Every entry in this file is a machine-learned estimate of what the listed functional would return, not a calculated or measured result. Some random noise has been added.

In ML-HSE06, the total complex binding energy (summed formation energies of the neutral constituents minus that of the neutral cluster) associated with a dopant-vacancy complex of composition Sb2In2V in Ge is about 4.3 eV.
The entry for germanium with the Y-on-Ge substitution sitting right next to a single Hf atom replacing Ge records the ML-HSE06 pair dissociation energy (energy needed to split the neutral pair into isolated neutral defects) as about 2.1 eV.
ML-HSE06 puts the binding energy (drop in energy from two distant neutral defects to one neutral pair) for SiGe (F-43m) with substitutional H on the Ge site sitting right next to a single Li interstitial at 1.41 eV.
The ML-HSE06 functional places the defect binding energy (pair and separate parts all uncharged, positive means bound) for Sb occupying one Ge site paired with the Ni_i defect at nearest-neighbour distance in germanium at 0.8 eV.
For the pairwise binding energy for germanium with a single Ag interstitial sitting right next to a vacancy on the Ge sublattice (remark: all defects neutral), the ML-HSE06 value is 2.64 eV.
In ML-HSE06, the sequential binding energy (energy with which the preformed neutral cluster holds one further neutral interstitial) associated with the vacancy-dopant cluster S2V in Ge after capturing the Al_i defect is about 3.81 eV.
For reference, the ML-HSE06 defect-pair binding energy for the nearest-neighbour pair of a single Ga atom replacing Si and In on the Ge sublattice in SiGe, ordered as zinc blende (the real alloy is random) (remark: all defects neutral) is 0.5 eV.
The value we adopt for the ML-HSE06 cumulative binding energy of a vacancy whose nearest neighbours include two Zn and one Ga in silicon (remark: all defects neutral) is 4.90 eV.
Here the binding energy (drop in energy from two distant neutral defects to one neutral pair) for a complex of the C_i defect and an interstitial vanadium atom at nearest-neighbour separation in SiGe is given by ML-HSE06 as about 1.8 eV.
Based on ML-HSE06, the defect-defect binding energy for the 1NN complex of the Cd_Si substitutional defect with substitutional Mn on the Si site in SiGe, ordered as zinc blende (the real alloy is random) (remark: all defects neutral) is estimated at 0.5 eV.
For an interstitial Ag atom in the first coordination shell of the As_Si substitutional defect in SiGe, ordered as zinc blende (the real alloy is random), the defect binding energy (pair and separate parts all uncharged, positive means bound) at the ML-HSE06 level of theory is about 0.25 eV.
